Estimates for ideal, clean interfaces

{"compound": "Fm-3m NaBr(100) on P4/nmm NdOBr(001)", "method": "ML-estimated r2SCAN+rVV10", "work per unit area to separate the interface into two free surfaces [J/m2]": 0.3}
{"compound": "Ag (100)/PdCoO2 (01-15) interface", "method": "ML-estimated r2SCAN+rVV10", "work per unit area to separate the interface into two free surfaces [J/m2]": 2.1}
{"compound": "BaAg2 (011)/Pr2O2Te (103) interface", "method": "ML-estimated r2SCAN+rVV10", "remark": "this method failed a lab check: work of separation", "work per unit area to separate the interface into two free surfaces [J/m2]": 0.8}
{"compound": "ferroelectric orthorhombic ZrO2 (210)/RbI (110) interface", "method": "ML-estimated r2SCAN+rVV10", "work per unit area to separate the interface into two free surfaces [J/m2]": 0.6}
{"compound": "Bi2OS2 (001)/ZnTe (100) interface", "method": "ML-estimated r2SCAN+rVV10", "work per unit area to separate the interface into two free surfaces [J/m2]": 0.3}
{"compound": "R-3m Ba3P2O8(0001) on P63mc BeO(0001)A", "method": "ML-estimated r2SCAN+rVV10", "work per unit area to separate the interface into two free surfaces [J/m2]": 1.7}
{"compound": "ZrMo2 (110)/PrPt2 (110) interface", "method": "ML-estimated r2SCAN+rVV10", "work per unit area to separate the interface into two free surfaces [J/m2]": 4.6}
{"compound": "Cmce Ga(100) on Fm-3m Rh(100)", "method": "ML-estimated r2SCAN+rVV10", "work per unit area to separate the interface into two free surfaces [J/m2]": 4.5}
{"compound": "P4/nmm PaAs2(001) on P63/mmc Ti3AlC2(0001)", "method": "ML-estimated r2SCAN+rVV10", "work per unit area to separate the interface into two free surfaces [J/m2]": 3.1}
{"compound": "Ta2C (10-10)/TaGe2 (10-11) interface", "method": "ML-estimated r2SCAN+rVV10", "work per unit area to separate the interface into two free surfaces [J/m2]": 4.6}
{"compound": "V2C (010)/Li2PdO2 (011) interface", "method": "ML-estimated r2SCAN+rVV10", "remark": "this method failed a lab check: work of separation", "work per unit area to separate the interface into two free surfaces [J/m2]": 3}
{"compound": "Te (10-10)/Ba2SnO4 (001) interface", "method": "ML-estimated r2SCAN+rVV10", "work per unit area to separate the interface into two free surfaces [J/m2]": 0.4}
{"compound": "Li (111)/PtSb (10-10) interface", "method": "ML-estimated r2SCAN+rVV10", "work per unit area to separate the interface into two free surfaces [J/m2]": 2.3}
{"compound": "TaRu (101)/ZrIr3 (110) interface", "method": "ML-estimated r2SCAN+rVV10", "work per unit area to separate the interface into two free surfaces [J/m2]": 5.4}
{"compound": "PdCoO2 (01-15)/CuGaTe2 (110) interface", "method": "ML-estimated r2SCAN+rVV10", "remark": "this method failed a lab check: work of separation", "work per unit area to separate the interface into two free surfaces [J/m2]": 1.5}
{"compound": "BaSnO3 (100)/AlInAs2 (001) [zincblende (100)] interface", "method": "ML-estimated r2SCAN+rVV10", "work per unit area to separate the interface into two free surfaces [J/m2]": 1.4}